ML-r²SCAN predicts that Ca2YbV9O26 (C2/c, no. 15) has a predicted energy gap including spin-orbit interaction of 1.01 eV. ML-r2SCAN+rVV10 predicts that Ba2SiSb4S10 (P4_2/mbc, no. 135) (at T = 300 K) has a median velocity of the phonons responsible for heat conduction of 1.75 km/s. ML-r²SCAN predicts that Ti4Co5Cu (P4/mmm, no. 123) has a second-order elastic constant C11 of 271 GPa. ML-r2SCAN+SOC gives Sn3(SbO4)F3 (P-1, no. 2) a valence-band spin splitting of 0.00 meV. ML-r²SCAN predicts that BaMgIn2Sn (Imm2, no. 44) has a Young's modulus of elasticity of 51 GPa. ML-r2SCAN+U predicts that LiTh3Ti3Mn5O22 (P-1, no. 2) has a predicted V(∂E_g^dir/∂V) of -1.10 eV. ML-r2SCAN+rVV10 gives K9NpPa2S12 (Cmmm, no. 65) a c-axis electron effective mass of 8.0 m_e. ML-r2SCAN+rVV10 predicts that BaSnGeS4 (P2_1/m, no. 11) has a VB1–VB2 splitting of 0.066 eV.